# A fitted model's guesses for materials that may not exist (not simulated directly)

According to ML-r2SCAN+U, CoCuSe2O4 in P-1 has a magnetization of 0.01 T.